ML estimates for possibly hypothetical materials

* hafnium cobalt titanium nitride Hf2CoTi2N5 (#63): ML-r2SCAN meta-GGA E_form -1.6 eV atom⁻¹
* tungsten sulfide selenide (#164), hydrogen interstitial (H_i): ML-HSE06 hybrid DFT (remark: further charges may be stable) (+/0) charge transition level above the VBM 1.1 eV
* zirconium gallium oxide Zr3GaO (#221): ML-r2SCAN meta-GGA predicted band-gap energy 0.0 eV
* Pm-3m PrB6(111) on R-3m Ba3P2O8(01-15): ML-r²SCAN+rVV10 with HSE06 band edges (remark: this method failed a lab check; 4f levels left out) Schottky barrier height for electrons 2.6 eV
* CaZn2P2(10-11)/CaS(100) heterojunction, lattice match 2: ML-r²SCAN+rVV10 with HSE06 band edges band offset VBM(CaZn2P2) − VBM(CaS) 1.9 eV
* Lu2Si2S7 (#15): ML-r2SCAN meta-GGA (remark: without LO-TO splitting) top zone-centre optical mode 600 1/cm
* LiCl(001) with a Pb(001) overlayer: ML-r²SCAN+rVV10 with HSE06 band edges Schottky barrier height for electrons 3.7 eV
* Zn2GeSiN4 (#82), carbon at the nitrogen position (CN): ML-r²SCAN with HSE06 band edges (remark: further charges may be stable) acceptor ionization energy (0/-) 1.8 eV
* Fm-3m AgCl(100) on Fm-3m RbBr(110): ML-r²SCAN+rVV10 with HSE06 band edges band offset VBM(AgCl) − VBM(RbBr) 1.2 eV
* NaSbO3/BaHf0.25Ge0.75O3 on KTaO3(001): an ML model of a dielectric-dependent hybrid + spin-orbit coupling (remark: this method failed a lab check) band offset CBM(BaHf0.25Ge0.75O3) − CBM(NaSbO3) 1.5 eV
* LaSe contact to GaAs(110): ML-r2SCAN meta-GGA γ_int 0.4 J m-2
* junction between Si0.25Ge0.75 and MgS0.6875Se0.3125, pseudomorphic on Si(001): ML-HSE06 + spin-orbit coupling (remark: this method failed a lab check) band offset VBM(Si0.25Ge0.75) − VBM(MgS0.6875Se0.3125) 2.4 eV
* potassium dichloroargentate(I) (#63): ML-r²SCAN and r²SCAN+rVV10 static relative permittivity 8
* Ni3Si(100)/rock-salt YbP(100) interface: ML-r²SCAN+rVV10 with HSE06 band edges (remark: this method failed a lab check) Schottky barrier height for electrons 0.3 eV
* Ir3W/a-ZrO2 interface, interfacial oxygen 7 nm⁻²: ML-r2SCAN meta-GGA (remark: a learned potential made the glass; this method failed a lab check) metal gate effective work function 5.5 eV
* gallium tin molybdenum oxide Ga12Sn9Mo2O38 (#14): ML-r2SCAN meta-GGA predicted band-gap energy 0.1 eV
* CaTl3Sn8Bi8 intermetallic (#166): ML-r2SCAN meta-GGA predicted band-gap energy 0.0 eV
* Ti2Ga3Sn2As3O20 (P21): ML-r²SCAN+rVV10 (remark: without LO-TO splitting) top zone-centre optical mode 863 1/cm
* P63/mcm Ti5Si3(10-10) on P-3m1 CaZn2P2(0001): ML-r²SCAN+rVV10 with HSE06 band edges (remark: this method failed a lab check) Schottky barrier height for electrons 0.6 eV
* spodumene (LiAlSi2O6): ML-r2SCAN meta-GGA static relative permittivity 9
* MgBAsTe (012) (#25): ML-r2SCAN meta-GGA γ_surf 0.4 J m-2
* GeO₈Si₃ (P3₂21, no. 154), Dy-on-Ge substitution: ML-r²SCAN with HSE06 band edges (remark: further charges may be stable; 4f levels left out) acceptor ionization energy (0/-) 2.4 eV
* 1L PdS2 contacted by Cu(110): ML-r²SCAN+rVV10 with HSE06 band edges (remark: this method failed a lab check) Schottky barrier height for electrons 0.6 eV
* melt-quenched amorphous ZrO2-K2O-P2O5-Y2O3 (23.9 mol% K2O, 14.1 mol% P2O5 and 2.8 mol% Y2O3, balance ZrO2): ML-r²SCAN with HSE06's shift (remark: a learned potential made the glass; this method failed a lab check) predicted optical band gap (Tauc) 5.4 eV
* junction between Ba0.5Ca0.5HfO3 and LaScO3, pseudomorphic on PrScO3(001): an ML model of a dielectric-dependent hybrid + spin-orbit coupling (remark: this method failed a lab check) band offset CBM(LaScO3) − CBM(Ba0.5Ca0.5HfO3) 0.7 eV
* YH17C13O3 (#2): ML-r²SCAN+rVV10 me* 6 m0
* Mg2SnSiAs4 (I-4), C on As's site: ML-HSE06 hybrid DFT (remark: further charges may be stable) acceptor ionization energy (0/-) 0.1 eV
* VFe4Pd intermetallic (#216): ML-r²SCAN, quasi-harmonic to first order mean linear thermal expansion coefficient at 300 K from r2SCAN 11 10⁻⁶/K
* GaN–a-Sm0.6Ge0.4O1.7 interface: ML-r²SCAN with hybrid band edges (remark: a learned potential made the glass; this method failed a lab check; 4f levels left out) conduction band offset (CBO, barrier for electrons) 1.4 eV
* ZrGe contact to InAlP2(001): ML-r²SCAN with HSE06 band edges (remark: this method failed a lab check) Schottky barrier height for electrons 1.0 eV
* Rb22In2I15Br6Cl3 (Pccn): ML-r²SCAN+rVV10 me* 1.4 m0
* Ba3F4I2 (#15): ML-r²SCAN and r²SCAN+rVV10 static relative permittivity 8